These calculated values have been blurred a little, so none is exact.

Turning to a defect pair of Al replacing La and Hf replacing La in hexagonal lanthana, the approximate HSE06 Eb (energy released on pairing) for Al_La^{0} + Hf_La^{+} -> (Al_La–Hf_La)^{+} amounts to 0.27 eV.
In the case of a defect pair of Cl replacing O and Si replacing Zr in baddeleyite (zirconium dioxide) (remark: Cl_O–Si_Zr(+5) can rearrange into a lower defect; Cl_O–Si_Zr(+5) may not be converged; the host may rearrange around Cl_O–Si_Zr(+5)), the metastable (5+/4+) transition level below the conduction band from approximate HSE06 is about 4.48 eV.
According to approximate r2SCAN, the 3D migration energy Em (upper bound) for Pd migration by the interstitial mechanism in HfZrO4 (Pc, ordered ferroelectric, charge +2) equals 3.33 eV.
Approximate r2SCAN+rVV10 | the interface between cobalt aluminide (110) and niobium carbide (110) | work of separation W_sep | about 3.35 J m-2
For platinum containing dissolved palladium at 650 kelvin, approximate r2SCAN gives the most negative segregation energy as about -0.1 eV.
For HfNI on Mo0.5W0.5Se2, the conduction band discontinuity ΔEc (positive if higher in HfNI) expected from approximate r2SCAN+rVV10 with HSE06 band edges is about -1.0 eV.
As for an interfacial Si impurity occupying the Al, Ga or In site in the In0.5Al0.5As-on-In0.5Ga0.5As(001) heterostructure (1.44×10¹⁴ per cm²), the segregation energy E_seg from the In0.5Ga0.5As interior with approximate HSE06 comes out at about 0.0 eV.
Modelling S on O's site next to Sn on Ga's site in β-Ga2O3 (C2/m) with approximate r2SCAN, one finds that the lowest energy found at a separation of 3.53 Å relative to the nearest-neighbor pair (charge state +1) is about -0.4 eV.
Based on approximate r2SCAN, the activation energy for diffusion for diffusion of Ti-site In via Ti vacancies in titanium (#194, hcp) is estimated at about 3.1 eV.
Note that the approximate r2SCAN segregation energy E_seg from the In0.5Ga0.5As interior for F_i at the In0.5Ga0.5As/InP(001) heterointerface (1.43×10¹⁴ per cm²) is -0.2 eV.
For sample 2 of the junction between amorphous Zr0.50Si0.50 and the underlying Si with one P atom in an interstice of the film (site 2, coordination shell of 3 Zr and 3 Si), the segregation energy E_seg from the bulk expected from approximate HSE06 with spin–orbit coupling is -1.8 eV.
This section concerns diffusion of W-site Au via W vacancies in tungsten, whose vacancy formation energy in approximate r2SCAN is 3.6 eV.
Question: For a defect pair of F replacing O and Mo replacing In in bixbyite indium(III) oxide (#206), what is the lowest energy found at a separation of 4.31 Å relative to the nearest-neighbor pair (charge state +4) in approximate r2SCAN? Answer: -0.22 eV.
Based on approximate HSE06, the Eb (energy released on pairing) for Fermi level in the middle of the gap for a defect pair of C replacing O and N replacing O in α-quartz silicon dioxide is estimated at 2.5 eV.
Approximate HSE06 | C replacing Ge or Si at the interface between Si0.5Ge0.5 and the Si(001) substrate (1.69×10¹⁴ per cm²) (remark: the alloy is an ordered stand-in) | solute segregation energy ΔE_seg referenced to a bulk-like site in Si | -0.08 eV
